Neural-network predictions (not simulated directly):

| Formula | Space group | Case | Functional | Remark | Result |
|---|---|---|---|---|---|
| TaN(110)–monolayer phosphorene interface | - | - | ML-r2SCAN+rVV10 with HSE06 band edges | this method failed a lab check | E_c − E_F at the interface 0.6 eV |
| amorphous Fe59Ti41 oxide | - | - | ML-r2SCAN with HSE06's shift | a learned potential made the glass; this method failed a lab check | predicted Tauc gap 3.9 eV |
| AgZn₂AlTe₄ | I4̄2m, No. 121 | - | ML-r²SCAN | - | isotopically pure average lattice thermal conductivity at 300 K (r2SCAN, BTE) 4 W/mK |
| Fd-3m MgCu2(110) on Pnma LaYO3(100) | - | - | ML-r2SCAN+rVV10 with HSE06 band edges | this method failed a lab check | E_c − E_F at the interface 2.5 eV |
| Al(001) on BeO(10−10) (wurtzite structure) | - | - | ML-r2SCAN+rVV10 with HSE06 band edges | - | E_c − E_F at the interface 4.6 eV |
| La₅In₂Bi₂ | Cmce, No. 64 | - | ML-r2SCAN+rVV10 | - | modulus of rigidity 21 GPa |
| PdAl₂Ir₉ | P4/mmm, No. 123 | - | ML-r²SCAN | - | ΔE_f -0.2 eV atom⁻¹ |
| (101̄)-oriented weberite Na₂CuFeF₇ surface | C2/c, No. 15 | from the bulk band edges | ML-HSE | - | ionization energy 8.2 eV |